| crystal | symmetry | case | method | result |
|---|---|---|---|---|
| CoNb7O19 | P1 | - | ML-HSE06 | predicted E_gap 2.78 eV |
| MnMg₁₅S₁₆(112̄2) slab | P3₁21 | from the bulk band edges | ML-HSE06 | ionization energy 6.21 eV |